Estimates for ideal, clean interfaces

Ti2O(0001) [P-3m1] on a Ba3SnO(110) [Pm-3m] substrate | ML-estimated r2SCAN+rVV10 | work of separation W_sep 1.27 J m⁻²